# Surrogate-model predictions

[ML-HSE06 hybrid DFT] manganese selenite (space group P21/c), (10-1) surface, from the bulk band edges: valence band maximum below the vacuum level = 6.49 eV
[ML-r2SCAN meta-GGA] Nb4MnRe4 (space group I4/m), (100) surface: E_vac − EF = 3.89 eV
[ML-r2SCAN meta-GGA] Mn11Pd29 (space group I4/m): E_f = -0.38 eV/atom
[ML-r²SCAN+rVV10 with HSE06 band edges] SrP(10-10) (P-62m) on a SrIn2O4(100) (Pnma) substrate: valence band discontinuity ΔEv (positive if higher in SrP) = 3.10 eV
[ML-r²SCAN+rVV10 with HSE06 band edges] NbGa3(101) (I4/mmm) deposited on ScPdSb(100) (F-43m), coincidence cell 3 (remark: this method failed a lab check): electron injection barrier = 0.44 eV
[ML-r2SCAN meta-GGA] GaSb(001)–Ti2Ga3 interface: interfacial energy per unit area (γ_int) = 1.00 J/m2
[ML-r2SCAN meta-GGA] SrIn2 (space group Imma): room-temperature resistivity = 28.1 μΩ cm
[ML-r²SCAN+rVV10] BaAgP (space group Cmcm): hole effective mass mh* = 0.34 m0